{"formula": "cubic Ti-W-Os compound TiWOs2", "sg": "Fm-3m, cubic", "case": "(110) facet", "xc": "ML-DFT (PBEsol)", "workfunction [eV]": 4.87}